triclinic Er₂W₂BrClO₈ in P1̄ by ML-r2SCAN (remark: without LO-TO splitting) → highest-frequency Γ mode without LO–TO splitting 1001 cm-1
orthorhombic CaMg₂Te₃ in Pnnm by ML-HSE06 → high-frequency dielectric constant 6.33
amorphous As31Ge25Si9Te29S6 by an ML model of a learned potential → mass density 4.71 g/cm3
orthorhombic SrZnGa₃Ge₃ in Imm2 by ML-r2SCAN → shear modulus μ 22.1 GPa
cubic Ta₃GaN in Pm3̄m, Vac(Ta)×, Ta-rich regime by ML-r2SCAN → E_f 0.00 eV
hexagonal Ba₆V₃MoO₁₄ in P6̄m2, (101̄2) facet by ML-r2SCAN → E_ads(H) from r2SCAN -0.83 eV
hexagonal Y₃WO₆(BO₃) in P6₃, (101̄0) facet, from the bulk band edges by ML-HSE06 → E_vac − E_VBM 8.64 eV
tetragonal CdZnTe₂ in P4̄m2, Tb(Cd), at the defect's most favorable μ limit by ML-r²SCAN+rVV10 with HSE06 band edges (remark: further charges may be stable) → midgap formation energy 1.23 eV
Li20Sc2Nb5Al3O30 in P-1 by ML-r2SCAN → predicted band gap 3.89 eV
K3TlP2 in P-1 by ML-r2SCAN → electron band mass 0.28 m₀
tetragonal ZnGa₂Te₄ in I4̄, Te(Zn) by ML-DD-RSH-CAM (remark: further charges may be stable) → (+1/0) charge transition level above the VBM 0.55 eV
a-HfO₂ with a VZr metal gate by ML-r2SCAN (remark: a learned potential made the glass) → work per unit area to separate the interface without relaxation 3.77 J m-2
NiAl(110) on N-ended MoN(11−20) (δ-MoN structure) by ML-r²SCAN+rVV10 (remark: this method failed a lab check) → ideal work of separation (W_sep) 1.78 J m-2
Al₀.₅₂P₀.₄₈Ox glass by ML-r²SCAN+rVV10 (remark: a learned potential made the glass) → ΔEf -2.81 eV/atom
amorphous Si80Mg20 oxynitride with 38% N by ML-r2SCAN (remark: a learned potential made the glass) → predicted band gap including tail states 3.46 eV
ruthenium(0001) on Si-terminated ruthenium monosilicide (111) (caesium chloride type) by ML-r²SCAN+rVV10 (remark: this method failed a lab check) → ideal work of separation (W_sep) 4.12 J m-2